Task: estimate the ML-DFT-r2SCAN result for neutral V_P in In4SbP3 (P-43m) (under phosphorus-rich conditions).
Answer: formation energy 2.5 eV

Q: What does ML-r2SCAN+rVV10 give for neutral V_Cu in Cu3Te4 (copper telluride) (R-3m) (under copper-rich conditions)?
A: The formation energy is 0.4 eV.

Q: What does ML-DFT-r2SCAN give for neutral V_P in RbBe4P3 (rubidium beryllium phosphide) (P4/mmm) (under phosphorus-rich conditions)?
A: The formation energy is 3.6 eV.

Q: What does ML-DFT-r2SCAN give for a neutral Pd vacancy in AcPd2In (P63/mmc) (Pd-rich)?
A: The formation energy is 1.3 eV.

Q: What does ML-r2SCAN+rVV10 give for a neutral Cd vacancy in SrCdSb (C2/m) (Cd-rich)?
A: The formation energy is 0.7 eV.

Q: What does ML-DFT-r2SCAN give for neutral V_O in As2SiO5 (I4_1/amd) (under oxygen-rich conditions)?
A: The formation energy is 3.6 eV.

Task: estimate the ML-DFT-r2SCAN result for a neutral O vacancy in Mg2MnIrPb2O8 (P4/n) (O-rich).
Answer: formation energy 2.7 eV

Q: What does ML-DFT-r2SCAN give for neutral V_Rb in PdRb6Ge2S8 (P-1) (under rubidium-rich conditions)?
A: The formation energy is 3.7 eV.

Q: What does ML-DFT-r2SCAN give for neutral V_S in manganese sulfite (P2_1/c) (under sulfur-rich conditions)?
A: The formation energy is 2.6 eV.

Q: What does ML-DFT-r2SCAN give for neutral V_Mg in SrCa6Mg intermetallic (C2/c) (under magnesium-rich conditions)?
A: The formation energy is 0.7 eV.

Q: What does ML-r2SCAN+rVV10 give for a neutral Te vacancy in MgZnTe2 (I-42d) (Te-rich)?
A: The formation energy is 3.7 eV.

Q: What does ML-r2SCAN+rVV10 give for neutral V_Zn in InZnSbSe (R3m) (under zinc-rich conditions)?
A: The formation energy is 1.3 eV.

Q: What does ML-DFT-r2SCAN give for neutral V_Al in cadmium aluminate (Pnma) (under aluminum-rich conditions)?
A: The formation energy is 12.5 eV.

Task: estimate the ML-DFT-r2SCAN result for neutral V_Th in Pr3Th5Ga2Rh10 intermetallic (Amm2) (under thorium-rich conditions).
Answer: formation energy 3.5 eV

Q: What does ML-r2SCAN+rVV10 give for neutral V_O in La2CoGaO6 (lanthanum cobalt gallium oxide) (R-3) (under oxygen-rich conditions)?
A: The formation energy is 4.4 eV.

Q: What does ML-DFT-r2SCAN give for a neutral O vacancy in PbP2O4 (Pbcn) (O-rich)?
A: The formation energy is 4.1 eV.